Estimates for ideal, clean interfaces

Crystal  Theory  Remark  Work of separation per unit area [J/m²]
I41/amd TiO2(101) on P63mc GaN(11-20)  ML-r²SCAN+rVV10  -  0.94
Pm-3m VTc(100) on Fd-3m MgSc2S4(100)  ML-r²SCAN+rVV10  this method failed a lab check: work of separation  1.91
body-centered cubic Na(111) covered by hexagonal NdGa2(10-11)  ML-r²SCAN+rVV10  -  1.07
tetragonal Nd2O2Te(103) covered by cubic InP(110)  ML-r²SCAN+rVV10  -  0.67